Estimates from a network trained on simulations.

Mg$_{2}$Cd$_{2}$TeSe$_{3}$ (C2, no. 5), Na-for-Cd substitution (Na$_{\mathrm{Cd}}$), at the defect's most favorable μ limit by ML-r2SCAN+rVV10 with HSE06 band edges (remark: further charges may be stable) -> formation energy with Fermi level in mid gap 0.75 eV
ordered BeS$_{0.6}$Se$_{0.4}$ (I-4m2, no. 119), neutral missing S atom (v$_{\mathrm{S}}$), sulfur chemical potential at its upper limit by ML-DFT (r2SCAN) -> defect formation energy 5.26 eV
a-Al$_{0.76}$Y$_{0.24}$O$_{0.95}$N$_{0.37}$ by ML-DFT (r2SCAN) (remark: a learned potential made the glass) -> static dielectric constant 11.8
CaCu5-type ThIr$_{5}$(0001) on a half-Heusler HoNiSb(110) substrate, coincidence cell 2 by ML-r2SCAN+rVV10 with HSE06 band edges (remark: this method failed a lab check; 4f levels left out) -> electron barrier 0.25 eV
a-Ge$_{54}$Te$_{33}$S$_{13}$ (at.%) by ML-r2SCAN+rVV10 (remark: a learned potential made the glass) -> formation energy 0.03 eV/atom
ZrTiNi$_{8}$Ge$_{6}$ (Amm2, no. 38) by ML-DFT (r2SCAN) -> shear modulus 67 GPa
amorphous Al46Sr43Si11 oxide by an ML model of a learned potential -> density 3.56 g/cm³
NdOS (Cmce, no. 64) by ML-r2SCAN+D4 -> bulk modulus 104 GPa
a-Ga$_{24}$Ge$_{21}$Sb$_{7}$S$_{48}$ (at.%) by ML-r2SCAN+D3 (remark: a learned potential made the glass) -> formation energy -0.38 eV/atom
C13K13ClO6 (P-1) by ML-r2SCAN+rVV10 -> hole mass 12.9 m_e
B7RuO16 (P-3m1) by ML-r2SCAN+U+rVV10 -> shear modulus 28.5 GPa
tetragonal LiOH(001)/tetragonal BaS$_{3}$(001) interface, coincidence cell 2 by ML-r2SCAN+rVV10 with HSE06 band edges -> valence offset (film less substrate) 0.14 eV
β-Al$_{0.5}$In$_{0.25}$Ga$_{1.25}$O$_{3}$/β-(Al$_{0.75}$In$_{0.25}$)$_{2}$O$_{3}$ heterojunction (substrate: β-Ga$_{2}$O$_{3}$(001)) by an ML model of a dielectric-dependent hybrid with spin–orbit coupling (remark: this method failed a lab check) -> hole barrier from the first layer into the second 0.34 eV
CaY$_{4}$Sb$_{5}$ (Immm, no. 71) by ML-r2SCAN+rVV10 -> bulk modulus 59 GPa
Zn$_{3}$GaAl$_{3}$ (P6$_{3}$/m, no. 176) by ML-DFT (r2SCAN) -> energy of formation 0.11 eV/atom
ML ZrS$_{2}$ in contact with Re(10-10) by ML-r2SCAN+rVV10 -> unrelaxed work of separation 2.69 J/m²
Cd$_{3}$Tl$_{2}$Sb$_{3}$ (C2/m, no. 12) by ML-r2SCAN+rVV10 (remark: without LO-TO splitting) -> top optical phonon 168 cm-1
AgNiVO$_{4}$ (Cmcm, no. 63) by ML-r2SCAN+U -> bulk modulus 129 GPa
a-Ge$_{3}$Si$_{10}$As$_{35}$Te$_{20}$S$_{32}$ (at.%) by ML-r2SCAN+D3 (remark: a learned potential made the glass) -> predicted gap without tail states 1.54 eV
Ca$_{7}$Mg$_{8}$Sc$_{15}$Au$_{7}$ (I-4m2, no. 119) by ML-DFT (r2SCAN) -> bulk modulus 50.5 GPa
La4Ir3Ge (R-3m) by ML-DFT (r2SCAN) -> shear modulus 22.2 GPa
Hf$_{2}$Ni$_{2}$AlP (I-42d, no. 122) by ML-hybrid DFT (HSE06) -> predicted band gap 0.60 eV
In0.4375Al0.125Ga0.4375P/InAs0.4375P0.5625 on GaAs(001) by ML-HSE06 with spin–orbit coupling (remark: this method failed a lab check) -> electron barrier from the first layer into the second -0.63 eV
V$_{2}$Co$_{3}$Al (P4/mmm, no. 123) by ML-DFT (r2SCAN) -> predicted band gap 0.00 eV